ML-r2SCAN predicts that amorphous B19Co43Cr4Fe34 (remark: a learned potential made the glass) has a ΔE_form of 0.03 eV/atom.
ML-r²SCAN+rVV10 predicts that amorphous Al0.67La0.18Nb0.15O1.65 (remark: a learned potential made the glass) has a ΔE_form of -3.28 eV/atom.
ML-r²SCAN+rVV10 predicts that amorphous Fe49Si28Hf23 oxide (remark: a learned potential made the glass) has a ΔE_form of -2.81 eV/atom.
ML-r²SCAN+rVV10 gives amorphous Zr0.55Si0.26Sr0.19O1.81 (remark: a learned potential made the glass) a ΔE_form of -3.44 eV/atom.